{"formula": "Mg9Zn2Si2P7N3", "sg": "Pca21", "xc": "ML-HSE", "predicted energy band gap [eV]": 1.81}